Estimates, from a fitted model

For each compound: ML-estimated band gap [eV]; ML-estimated atomic volume [Å³]; ML-estimated enthalpy of formation from the elements [eV/atom]; ML-estimated zero-frequency dielectric constant
PrNaO₂ (No. 225), 4.5, 15.30, -2.9, 18.3
Ga₅Zn₄NaS₁₂, 3.3, 21.0, -1.0, 8.8
TlBaHGeS₄, 2.9, 24.4, -1.0, 13.9
Imma La0.93Ti1.07O2.28N0.66, 2.0, 12.39, -3.1, 87
ScH₃I₀.₀₁NCl₂.₉₉ (No. 2), 4.7, 17.33, -1.4, 5.6
K3Sb2In, 0.9, 37.7, -0.50, 12.0
AlP₀.₆Sb₀.₄, 1.8, 23.6, -0.55, 11.0
Ca2PHO5, 7.1, 11.75, -2.9, 9.0
YRbGeS₄, 3.2, 26.2, -1.5, 10.2
BiAsPbSe₄, 0.69, 26.7, -0.31, 146
P-3m1 GeIn1.2Bi1.8SbTe7, 0.39, 31.3, -0.26, 161
Sb2WS6, 1.4, 22.8, -0.39, 45.2
SSb₂Se₁.₉Te₀.₁, 1.1, 26.5, -0.24, 107
I-4 Cu2ZnSnS2.41Se1.59, 1.3, 21.1, -0.55, 11.8
ordered MnS₀.₅Se₀.₅, 2.9, 22.1, -0.9, 10.0
RhHf₃SmO₉, 2.5, 12.13, -3.3, 20.8
Rb0.8As0.032Fe1.568Se2, 0.63, 25.6, -0.74, 11.3
Tl2GeTe2S6, 1.8, 26.7, -0.26, 22.6
Fe₃GaNa₂O₈, 1.4, 11.51, -1.8, 13.2
MnBaN₂, 0.67, 16.15, -0.72, 20.1
ZnMnGe₂O₆, 3.4, 11.66, -2.0, 9.8
Sr3.3Cd0.7Ga5CuSe12, 2.2, 26.0, -1.2, 11.1
P212121 CsNdSiS4, 3.6, 27.3, -1.7, 10.9
ZnS0.92Se0.08, 3.4, 20.0, -1.0, 8.5
WBi₂Ba₃O₉, 2.6, 16.17, -2.4, 63
Ba₂CuTe₀.₈₅W₀.₁₅O₆ (No. 2), 2.6, 13.77, -2.2, 15.9
CsYb₀.₉₅Sc₀.₀₅ZnS₃ (No. 63), 2.6, 26.3, -1.7, 10.8
Na2Ir0.9Fe0.1O3, 0.57, 11.71, -1.5, 12.5
RuO0.5Se1.5, 1.0, 15.78, -0.65, 18.6
LiSi₂P₃ (No. 15), 2.0, 18.71, -0.46, 11.1
TbHI2, 3.7, 27.4, -1.4, 8.5
C2/m Nd3W4F5O10, 1.3, 13.41, -3.0, 14.5